Surrogate-model predictions

lead fluoride (110)/iridium(001) interface by estimated r²SCAN+rVV10 (remark: this method failed a lab check: a work of adhesion's change between two substrates) -> work of interfacial separation per unit area 0.83 J/m2
cubic cobalt monosilicide (110) on a monoclinic Ga4GeO8(001) substrate by estimated r²SCAN+rVV10 (remark: this method failed a lab check: work of separation) -> interface separation energy 1.9 J/m2